Estimates for ideal, clean interfaces

formula, functional, remark, interfacial work of separation [J/m^2]
Cu(111) on VN(001) (rock salt structure), ML-r2SCAN+rVV10, "this method has passed no lab check, and failed one on pairs that react", 1.83
tetragonal SrGa4(101) on top of hexagonal MoS2(0001), ML-r2SCAN+rVV10, this method failed a lab check: work of separation, 0.91
Fm-3m PtIn2(111) on P4/mmm TaRu(111), ML-r2SCAN+rVV10, -, 3.83
orthorhombic CrB(021) on top of rhombohedral InF3(01-12), ML-r2SCAN+rVV10, this method failed a lab check: work of separation, 2.14
I4/mmm In(101) on R-3m Ba2NF(01-12), ML-r2SCAN+rVV10, this method failed a lab check: work of separation, 0.58
tetragonal TeO2(101) on top of trigonal BaMg2Bi2(10-11), ML-r2SCAN+rVV10, -, 0.89
P21/c Pd7Se2(100) on Pm-3n Cr3Si(111), ML-r2SCAN+rVV10, -, 4.06
cubic Fe(110) on top of tetragonal Sr4P2O(001), ML-r2SCAN+rVV10, this method failed a lab check: work of separation, 1.35
Fm-3m ThSe(100) on Fm-3m CsF(100), ML-r2SCAN+rVV10, this method failed a lab check: work of separation, 0.72
Al(001) on BeO(11−20) (wurtzite structure), ML-r2SCAN+rVV10, this method failed a lab check: a work of adhesion's change between two substrates, 0.43
rhombohedral ZnSnF6(01-12) on top of orthorhombic GdScO3(110), ML-r2SCAN+rVV10, -, 1.16
R3m InSe(0001) on P-3m1 La2O3(0001), ML-r2SCAN+rVV10, -, 0.39
tetragonal TeO2(110) on top of trigonal SiO2(10-11), ML-r2SCAN+rVV10, -, 2.51
hexagonal NiSb(10-11) on top of rhombohedral Y2C(0001), ML-r2SCAN+rVV10, -, 2.67
orthorhombic Y4C5(010) on top of tetragonal La2BiO2(101), ML-r2SCAN+rVV10, -, 1.6
film of TiN(001) on C-ended Ti3AlC(001), ML-r2SCAN+rVV10, "this method has passed no lab check, and failed one on pairs that react", 3.04
cubic Fe(110) on top of rhombohedral KPrTe2(10-14), ML-r2SCAN+rVV10, this method failed a lab check: work of separation, 1.48
cubic Nb3Au(111) on top of cubic DyH2(111), ML-r2SCAN+rVV10, -, 2.51
orthorhombic ZrO2(100) on top of monoclinic ZnV2O6(001), ML-r2SCAN+rVV10, -, 1.36
cubic LaMg3(110) on top of hexagonal Mo2GaC(10-10), ML-r2SCAN+rVV10, -, 2.31
film of Cd(0001) on Li2O(111), ML-r2SCAN+rVV10, this method failed a lab check: a work of adhesion's change between two substrates, 0.46
Pmmn RuB2(001) on Pm-3m PrCd(111), ML-r2SCAN+rVV10, -, 3.58
hexagonal TaSi2(10-10) on top of cubic ZrIr3(110), ML-r2SCAN+rVV10, -, 5.72
cubic V(100) on top of rhombohedral Sb2Te2Se(0001), ML-r2SCAN+rVV10, this method failed a lab check: work of separation, 2.43